Estimated by a model fitted to DFT

{"compound": "baddeleyite-type HfO2", "system": "interstitial Na neighboring Se replacing O (Na_i–Se_O)", "method": "estimated hybrid DFT (HSE06)", "binding energy (positive if they attract) (Se_O(0) + Na_i(-1) → Se_O–Na_i(-1)) [eV]": 0.55}
{"compound": "α-quartz SiO2", "space_group": "P3221", "system": "Na on Si's site next to P on O's site", "method": "ML-estimated hybrid DFT (HSE06)", "remark": "shallow levels aren't counted", "transition level above valence band (-3/-4) [eV]": 6.57}
{"compound": "wurtzite GaN", "space_group": "P63mc", "system": "Li on Ga's site next to Re on Ga's site", "method": "ML-hybrid DFT (HSE06)", "binding energy (positive if they attract) (Li_Ga(-2) + Re_Ga(+2) → Li_Ga–Re_Ga(0)) [eV]": 2.17}
{"compound": "alpha-Al2O3", "system": "interstitial Mn neighboring Be replacing Al (Mn_i–Be_Al)", "method": "ML-estimated hybrid DFT (HSE06)", "binding energy (positive if they attract) (Be_Al(-1) + Mn_i(+2) → Be_Al–Mn_i(+1)) [eV]": 1.81}
{"compound": "4H-SiC", "space_group": "P63mc", "system": "interstitial Fe neighboring B replacing Si (Fe_i–B_Si)", "method": "estimated hybrid DFT (HSE06)", "binding energy (positive if they attract) (B_Si(-1) + Fe_i(0) → B_Si–Fe_i(-1)) [eV]": 0.55}
{"compound": "diamond cubic Si", "space_group": "Fd-3m", "system": "Sr substitutional neighboring an O substitutional (SrSi–OSi)", "method": "ML-estimated hybrid DFT (HSE06)", "binding energy (positive if they attract) (O_Si(+1) + Sr_Si(0) → O_Si–Sr_Si(+1)) [eV]": 3.06}
{"compound": "A-La2O3", "system": "vacant La site neighboring Ti replacing La (VLa–TiLa)", "method": "ML-predicted hybrid DFT (HSE06)", "binding energy (positive if they attract) (Ti_La(+1) + v_La(-1) → Ti_La–v_La(0)) [eV]": 0.78}
{"compound": "monoclinic Ga2O3", "system": "Mg replacing Ga neighboring Ca replacing Ga (MgGa–CaGa)", "method": "ML-predicted hybrid DFT (HSE06)", "remark": "shallow levels aren't counted", "transition level above valence band (+1/0) [eV]": 0.62}
{"compound": "bixbyite In2O3", "system": "S replacing O neighboring Hf replacing In (SO–HfIn)", "method": "estimated hybrid DFT (HSE06)", "binding energy (positive if they attract) (Hf_In(+1) + S_O(+4) → Hf_In–S_O(+5)) [eV]": -1.37}
{"compound": "2H-WSe2", "system": "Re replacing W neighboring Re replacing W (ReW–ReW)", "method": "surrogate hybrid DFT (HSE06)", "remark": "shallow levels aren't counted", "transition level above valence band (+1/0) [eV]": 0.74}
{"compound": "2H-MoS2", "system": "interstitial Mn neighboring Se replacing S (Mn_i–Se_S)", "method": "ML-predicted hybrid DFT (HSE06)", "binding energy (positive if they attract) (between neutral defects) [eV]": -0.02}
{"compound": "HfZrO4", "space_group": "Pc", "system": "Ag on Zr's site next to Hf on O's site, an ordered alloy", "method": "surrogate hybrid DFT (HSE06)", "binding energy (positive if they attract) (between neutral defects) [eV]": 9.54}